{"compound": "Sr₂Zr₂Zn", "space_group": "C2/c", "method": "ML-r²SCAN", "lowest unscreened intraband plasma energy over electric-field directions [eV]": 1.31}
{"compound": "PtZrMn₂", "space_group": "Fm3̄m", "method": "ML-r²SCAN", "interband part of Im ε(ω) at a photon energy of 1 eV": 27.4}
{"compound": "Ca₂Cu₂US₅", "space_group": "C2/m", "method": "ML-r²SCAN", "cell volume per atom [Å³ per atom]": 20.7}
{"compound": "AgSnTeIr₃Rh₂", "space_group": "Pmmn", "method": "ML-r²SCAN", "ρ [g/cm3]": 14.2}
{"compound": "Ag₆SiO₄(TeO₄)", "space_group": "I4₁/amd", "system": "(105) surface", "method": "ML-r²SCAN", "directionally averaged tensile surface stress [N/m]": 0.13}
{"compound": "Sc₃Zn₆Ga₅", "space_group": "Immm", "method": "ML-r²SCAN", "L* value": 80.4}
{"compound": "Y₂CoAl₄Pt₂", "space_group": "I4/mmm", "method": "ML-r²SCAN", "magnetization M [μB per atom]": 0.001}
{"compound": "Y2CuNiO5", "space_group": "C2/c", "method": "ML-r2SCAN+U", "modulus of elasticity [GPa]": 149}